{"formula": "Fe1 In2 Mn6 N3 Y3", "sg": "P4/mmm, tetragonal", "xc": "ML-r2SCAN meta-GGA", "ħω_p [eV]": 1.98}